Machine-learning estimates, not calculations

Q: What does ML-estimated r²SCAN+rVV10 give for the monoclinic MoO2(010)/BiTaO4(010) interface (remark: this method failed a lab check: work of separation)?
A: The work of separation per unit area is 0.55 J m-2.

Q: What does ML-estimated r²SCAN+rVV10 give for the LaTe(100)/CoSi(100) interface?
A: The work of separation per unit area is 2.23 J m-2.